Task: estimate the ML-r2SCAN meta-GGA result for CrUOTc$_{2}$ in C2/m.
Answer: spin polarization at the Fermi level 32 %

Task: estimate the ML-r2SCAN+U+rVV10 shifted to the HSE06 gap result for LiCsMnBr4 in I-4.
Answer: ordinary refractive index at 589 nm 1.74

Task: estimate the ML-r2SCAN with HSE06 band edges result for a film of VNi$_{2}$ on BP(001) (remark: this method failed a lab check).
Answer: barrier height Φ$_{Bp}$ 0.75 eV

Q: What does ML-r2SCAN with HSE06 band edges give for PdCoO2 on GaN(000-1) (remark: this method failed a lab check)?
A: The barrier height Φ$_{Bp}$ is 1.27 eV.

Task: estimate the ML-r2SCAN + spin-orbit coupling result for NaAg2AsS4 in I-42m.
Answer: electronic band gap at the r2SCAN+SOC level 1.18 eV

Task: estimate the ML-r2SCAN meta-GGA result for CdTe$_{2}$ in Pa$\bar{3}$.
Answer: vibrational Helmholtz free energy at 100 K 5.5 meV atom⁻¹

Task: estimate the ML-r2SCAN meta-GGA result for MgRh$_{3}$Zn$_{2}$ in P$\bar{3}$.
Answer: absorptive part of the interband relative permittivity at 0.75 eV 35.0

Q: What does ML-r2SCAN meta-GGA give for YGa4IrPdPt3 in R-3m?
A: The absorptive part of the interband relative permittivity at 0.5 eV is 53.